Task: estimate the ML-r²SCAN+rVV10 result for VB(010)/CdF2(111), lattice match 3 (remark: this method failed a lab check).
Answer: work of separation 2.01 J/m²